| Formula | Method | Remark | Work of separation (WoS) [J/m²] |
|---|---|---|---|
| rhombohedral GeSb$_2$Te$_4$(0001) covered by C15 YNi$_2$(100) | ML-r2SCAN+rVV10 | this method failed a lab check | 2.26 |
| tetragonal InGaSb$_2$(001) [zincblende (100)] covered by defect chalcopyrite ZnIn$_2$Se$_4$(001) | ML-r2SCAN+rVV10 | this method failed a lab check | 1.03 |
| orthorhombic SrCO$_3$(100) covered by tetragonal Ba$_2$SnO$_4$(001) | ML-r2SCAN+rVV10 | this method failed a lab check | 0.52 |
| P-62m NaO(10-10) on Pm-3m CsPbF3(100) | ML-r2SCAN+rVV10 | this method failed a lab check | 0.98 |
| hexagonal BaAg$_5$(10$\bar{1}$0) covered by cubic ZrIr$_3$(100) | ML-r2SCAN+rVV10 | this method failed a lab check | 2.93 |
| orthorhombic LaYO$_3$(100) covered by tetragonal W$_5$Si$_3$(110) | ML-r2SCAN+rVV10 | this method failed a lab check | 2.06 |
| orthorhombic PbBr$_2$(001) covered by bcc Li(110) | ML-r2SCAN+rVV10 | this method failed a lab check | 1.01 |
| Pnma P2O5(100) on P4/mmm MnIr(110) | ML-r2SCAN+rVV10 | this method failed a lab check | 0.53 |
| rhombohedral BaTiF$_6$(01$\bar{1}$2) covered by monoclinic MgV$_2$O$_6$(001) | ML-r2SCAN+rVV10 | this method failed a lab check | 0.65 |
| Im-3m Nb(110) on P212121 As2O5(100) | ML-r2SCAN+rVV10 | this method failed a lab check | 5.95 |
| cubic ErNiSb(110) covered by tetragonal ZnF$_2$(100) | ML-r2SCAN+rVV10 | this method failed a lab check | 1.69 |
| orthorhombic CaH$_2$(011) covered by hexagonal La$_{10}$Si$_8$O$_3$(10$\bar{1}$0) | ML-r2SCAN+rVV10 | this method failed a lab check | 1.03 |
| Hf$_2$S$_3$(01$\bar{1}$2) [R$\bar{3}$c] covered by hexagonal SrPd$_5$(0001) | ML-r2SCAN+rVV10 | this method failed a lab check | 2.56 |
| cubic CeO$_2$(110) covered by orthorhombic InPO$_4$(011) | ML-r2SCAN+rVV10 | this method failed a lab check | 0.98 |
| tetragonal SnO$_2$(110) covered by fcc Pt(100) | ML-r2SCAN+rVV10 | this method failed a lab check | 1.72 |
| cubic CaO(100) covered by tetragonal ZnCN$_2$(100) | ML-r2SCAN+rVV10 | this method failed a lab check | 0.87 |
| trigonal PtS$_2$(0001) covered by cubic CaS(100) | ML-r2SCAN+rVV10 | this method failed a lab check | 0.39 |
| rhombohedral Sr$_3$P$_2$O$_8$(01$\bar{1}$2) covered by orthorhombic LaOS(111) | ML-r2SCAN+rVV10 | this method failed a lab check | 0.93 |
| tetragonal HfO$_2$(100) covered by rhombohedral AlF$_3$(11$\bar{2}$0), coincidence cell 3 | ML-r2SCAN+rVV10 | this method failed a lab check | 1.17 |
| tetragonal Ca$_3$BN$_3$(110) covered by tetragonal SrCu$_2$O$_2$(100) | ML-r2SCAN+rVV10 | this method failed a lab check | 1.36 |
| R-3m Ba3P2O8(0001) on R-3m Bi2GeTe4(0001) | ML-r2SCAN+rVV10 | this method failed a lab check | 0.24 |
| P-4m2 InGaAs2(100) [zincblende (110)] on P63mc GaN(11-20) | ML-r2SCAN+rVV10 | this method failed a lab check | 1.11 |
| fcc Cu(100) covered by trigonal CaO$_2$H$_2$(0001) | ML-r2SCAN+rVV10 | this method failed a lab check | 0.55 |
| antifluorite Na$_2$Te(110) covered by rutile RuO$_2$(100) | ML-r2SCAN+rVV10 | this method failed a lab check | 1.07 |
| rhombohedral NaLuS$_2$(10$\bar{1}$4) covered by δ-NbN(100) | ML-r2SCAN+rVV10 | this method failed a lab check | 0.97 |
| hexagonal MoS$_2$(0001) covered by tetragonal MnPd(001) | ML-r2SCAN+rVV10 | this method failed a lab check | 1.25 |
| cubic InSb(110) covered by rhombohedral AgInO$_2$(01$\bar{1}$2) | ML-r2SCAN+rVV10 | this method failed a lab check | 0.77 |
| cubic ZnSe(110) covered by CaCu5-type YCo$_5$(0001) | ML-r2SCAN+rVV10 | this method failed a lab check | 1.89 |
| cubic TaN(100) covered by tetragonal NbO$_2$(100) | ML-r2SCAN+rVV10 | this method failed a lab check | 1.63 |
| cubic AlP(110) covered by cubic Yb(110) | ML-r2SCAN+rVV10 | this method failed a lab check | 1.97 |
| trigonal Mg$_4$Ta$_2$O$_9$(0001) covered by B2 PrMg(100) | ML-r2SCAN+rVV10 | this method failed a lab check | 1.77 |
| Fm-3m TaC(100) on P4/mmm CuAu(001) | ML-r2SCAN+rVV10 | this method failed a lab check | 2.70 |